Estimated by a model fitted to DFT

ML-r2SCAN run on HfO2 in P21/c, diffusing Y interstitials carrying total charge +3, monoclinic finished: activation energy for migration = 2.31 eV